However they are worded, all statements below give machine-learned estimates of the named method's results, not calculations or measurements. Some random noise has been added.

Within the estimated r2SCAN approximation, the work of separation for an overlayer of Al3Sc(111) on FeB-type HfSi(210) with 0.25 ML of B at the buried interface (remark: not checked against measurements) takes the value 2.5 J/m2.
For a system consisting of Ru(0001) deposited over S at a dose of 7.9e14 cm^-2 on Ni2B(101) (CuAl2 structure) (remark: this method has passed no lab check, and failed one on pairs that react), the estimated r2SCAN+rVV10 relaxed separation energy per unit area is 1.6 J/m².
What does estimated r2SCAN+rVV10 give for the relaxed adhesion energy (work per area to split the interface, minimized over which surface keeps the impurity) of the Al(001)/rock salt-type HfC(110) interface with 4.4 P atoms per square nanometre (remark: this method has passed no lab check, and failed one on pairs that react)? 1.7 J/m².
We report the estimated r2SCAN+rVV10 relaxed adhesion energy (work per area to split the interface, minimized over which surface keeps the impurity) for the interface between Cr(110) and Pd2Si(11-21) (Fe2P structure) containing an amount of Si equivalent to 0.81 ML (remark: this method has passed no lab check, and failed one on pairs that react) as 2.53 J/m2.
Property: interfacial work of separation (both surfaces relaxed, impurity retained by the one that binds it more strongly); system: the Rh(111)/zabuyelite-type Li2CO3(001) stack with H at a dose of 6.1e14 cm^-2 between the layers (remark: not checked against measurements); estimated r2SCAN value: about 0.1 J/m2.
The estimated r2SCAN result for the interfacial work of separation (both surfaces relaxed, impurity retained by the one that binds it more strongly) of the CuAu(101)/LiF(001) (rock salt structure) junction incorporating Cl impurities at 7.6e14 cm⁻² (remark: not checked against measurements) is 0.2 J/m2.
Evaluating the relaxed interfacial work of separation for an overlayer of Cr(110) on rock salt-type VC(110) with N at an areal density of 9.6 nm^-2 at the buried interface (remark: this method has passed no lab check, and failed one on pairs that react) with estimated r2SCAN+rVV10 gives about 3.1 J/m2.
Q: What is the estimated r2SCAN work of adhesion (energy per area to part the interface into relaxed surfaces, leaving the impurity where the energy is lower) for Pd(001)/fluorite-type PbF2(111) with a sheet density of 1.2e15 B atoms per cm² between film and substrate (remark: not checked against measurements)? A: 0.1 J/m².
Property: relaxed work of adhesion; system: Co2Si-type Ni2Si(210) coated with Sn(100), with S at 0.86 monolayer coverage at the boundary (remark: not checked against measurements); estimated r2SCAN value: 0.4 J/m².
With the estimated r2SCAN+rVV10 functional, the relaxed separation work for a layer of Au(111) on a substrate of W2C(111) (ζ-Fe2N structure) with B impurities at 3.1e14 cm⁻² sandwiched between them (remark: this method has passed no lab check, and failed one on pairs that react) works out to 2.8 J/m2.
Using estimated r2SCAN, we find that the impurity-modified work of separation for the Sn(100)/rhenium diboride-type ReB2(11-20) interface after the addition of N at a dose of 1.3e15 cm^-2 (remark: not checked against measurements) is 0.54 J/m2.
When a layer of Cu(111) on a substrate of TiN(110) (rock salt structure) with P at 0.33 monolayer coverage sandwiched between them (remark: this method has passed no lab check, and failed one on pairs that react) is treated with estimated r2SCAN+rVV10, the work of separation is 2.6 J/m².
